FrAm₂F₈ (C2/m) by ML-r2SCAN => estimated band gap 0.00 eV
V₃Ta₅ (Im3̄m) by ML-r2SCAN => estimated band gap 0.00 eV
CaY₂Si₃O₁₀ (P2₁/m) by ML-r2SCAN => estimated band gap 5.66 eV
RhIrZnGe (F-43m) by ML-r2SCAN => estimated band gap 0.00 eV
Ca₅Ti₃InAg₅ (P4/mmm) by ML-r2SCAN => estimated band gap 0.00 eV
Ag₂Se₃ (Fdd2) by ML-r2SCAN+rVV10 => estimated band gap 0.13 eV
Na2Li3Co5As5 (Cmcm) by ML-rev-vdW-DF2 => estimated band gap 0.00 eV
Li₂Mo₂PdS₂O₁₄ (Pbam) by ML-r2SCAN+rVV10 => estimated band gap 1.49 eV
LaGaSn2 (I4/mmm) by ML-r2SCAN => estimated band gap 0.00 eV
Y13Zr2Sc6Co2 (Amm2) by ML-PBEsol => estimated band gap 0.00 eV
Pt3HfSn2 (Pmma) by ML-r2SCAN => estimated band gap 0.00 eV
Sc₂Ti₆TaN₉ (P1̄) by ML-r2SCAN => estimated band gap 0.00 eV